Surrogate-model predictions

With surrogate HSE06, we obtain for the first-neighbour pair formed by the Ba-on-Zn substitution and the Te-on-O substitution in wurtzite ZnO a binding energy (positive if they attract) (Ba_Zn(0) + Te_O(+1) → Ba_Zn–Te_O(+1)) of 0.42 eV.

Calculations on a nearest-neighbor pair of Ta at a Ga site and Si at an As site in zinc-blende GaAs (space group F-43m) with surrogate HSE06 yield a pair binding energy at total charge -1 of 0.1 eV.

Calculations on N on the O sublattice paired with As substituting for In at nearest-neighbour distance in bixbyite In2O3 with estimated HSE06 yield a binding energy (positive if they attract) (As_In(+2) + N_O(+3) → As_In–N_O(+5)) of -0.79 eV.

Calculations on the 0 state of the Ni_C–V_C complex in C (diamond-cubic) with ML-HSE06 yield an energy barrier for diffusion (excluding formation) of 7.82 eV.